These calculated values have been blurred a little, so none is exact

approximate HSE06 run on monoclinic HfO2 (P21/c), N_O-Si_Hf complex (remark: some electrons of N_O–Si_Hf(-2) may be the host's own) finished: complex binding energy for total charge -2 = -0.37 eV
approximate HSE06 run on α-Al2O3, nearest-neighbour pair of La substituting for Al and the V_O defect finished: association energy for La_Al(0) + v_O(+2) → La_Al–v_O(+2) = 2.13 eV
approximate HSE06 run on 4H-SiC (P63mc), nearest-neighbour pair of P occupying one C site and P at a site normally held by C finished: complex binding energy with E_F at mid-gap = -0.47 eV
approximate HSE06 run on Hf0.5Zr0.5O2 in hafnia's polar orthorhombic form, with Hf and Zr in alternate (001) planes, complex of Ga substituting for Hf and a vacancy on the O sublattice at nearest-neighbour separation finished: binding energy of the +1 complex = 0.81 eV